Estimated by a model fitted to DFT

Formula & Method & Remark & Interfacial work of separation [J/m²] \\
\hline
orthorhombic perovskite BaTiO$_3$(100) grown on MgAl$_2$O$_4$(100) & estimated r2SCAN+rVV10 & - & 2.22 \\
YbSi$_2$(10$\bar{1}$1) grown on MgB$_2$(10$\bar{1}$1) & estimated r2SCAN+rVV10 & - & 1.82 \\
FeNi(100) grown on CuGaS$_2$(110) & estimated r2SCAN+rVV10 & this method failed a lab check: work of separation & 1.96 \\
Pm-3m Ba3SnO(100) on P63/mmc Ta2GaC(0001) & estimated r2SCAN+rVV10 & - & 2.09 \\
BaTe$_2$(112) grown on Ag$_2$BaGeS$_4$(001) & estimated r2SCAN+rVV10 & - & 0.57 \\
Zr$_3$Si(100) grown on TbZn(100) & estimated r2SCAN+rVV10 & - & 2.98 \\
P63/mmc Cr2AlC(10-10) on Fm-3m ErSb(100) & estimated r2SCAN+rVV10 & - & 1.33 \\
SiO$_2$(001) [I$\bar{4}$2d] grown on CaO$_2$(001) & estimated r2SCAN+rVV10 & - & 0.95 \\